Estimates for ideal, clean interfaces

| crystal | functional | remark | work of separation [J m⁻²] |
|---|---|---|---|
| cubic YPt₃(110) grown on cubic SrHg(100) | ML-predicted r2SCAN+rVV10 | - | 3.39 |
| P63/mmc PtSn(10-10) on Fd-3m MgRh2O4(111) | ML-predicted r2SCAN+rVV10 | this method failed a lab check: work of separation | 2.45 |